This document contains no calculations or measurements, only machine-learned estimates of what each named method would give. Some random noise has been added.

Going by estimated HSE06, the binding energy (positive if bound) for neutral defects for a pair made of B at an interstitial site and Pt at an interstitial site in quartz-type GeO2 should be about 3.3 eV.
Note on a layer of Cu(111) on a substrate of MoO<sub>2</sub>(100) (tugarinovite structure) with F at an areal density of 13.4 nm^-2 sandwiched between them (remark: not checked against measurements): work of adhesion (energy per area to part the interface into relaxed surfaces, leaving the impurity where the energy is lower) with estimated r²SCAN is 0.94 J m-2.
For the interface segregation energy for substitutional Sb on the Si site where Ir (fcc) meets Si(111) (remark: an idealized interface), the estimated r²SCAN value is -0.8 eV.
The entry for the Y_Si-F_i associate in zinc blende Si0.5Ge0.5 (alloy in an ordered configuration) records the estimated HSE06 pairing energy (> 0 is attractive) for neutral pair from neutral constituents as 1.91 eV.
For reference, the estimated HSE06 binding energy (positive if they attract) (between neutral defects) for a platinum–selenium defect pair (Pt_i–Se_O) in ordered Hf0.5Zr0.5O2 (Pc, alloy with ordered site occupancy) is about 1.0 eV.
Based on estimated HSE06, the binding energy (positive if they attract) (between neutral defects) for a nearest-neighbor Cᵢ–Pd(B) pair in zinc blende boron arsenide is estimated at about 1.29 eV.
For the E_b (positive means attraction) for neutral pair from neutral constituents for Mn on Si's site next to W on Si's site in diamond cubic Si (Fd-3m), the estimated HSE06 value is 1.6 eV.
For a vacancy decorated with two Sb and one Ga on adjacent substitutional sites in diamond cubic silicon (remark: all defects neutral), the estimated HSE06 total binding energy is 4.6 eV.
The table lists the estimated r²SCAN segregation energy per dopant atom for the ReSi/Si(111) heterointerface hosting an interstitial vanadium atom (remark: an idealized interface) as -2.1 eV.
The estimated HSE06 functional places the binding energy (positive if they attract) (between neutral defects) for the Br_Si-Zn_Si associate in silicon-I at about 2.69 eV.
In this work, the pair binding energy (neutral defects, energy released on pairing) for a defect pair of substitutional Sb on the O site and substitutional Pt on the Ti site in tetragonal SrTiO₃ (I4/mcm) at the estimated HSE06 level is 1.3 eV.
The predicted film-substrate work of separation (including relaxation, with the impurity remaining on the surface where it is more stable) for the Sn(100)/ZnWO<sub>4</sub>(010) (wolframite structure) junction incorporating Cr impurities at 4.4e14 cm⁻² (remark: this method failed a lab check: a work of adhesion's change between two substrates), using estimated r2SCAN+rVV10, is 1.01 J m-2.
Estimated HSE06 E_bind (neutral defects, isolated defects minus complex) for the complex formed by a carbon dopant on a germanium site and a niobium dopant on a silicon site in zinc-blende SiGe (F-43m, chemically ordered alloy): 1.7 eV.
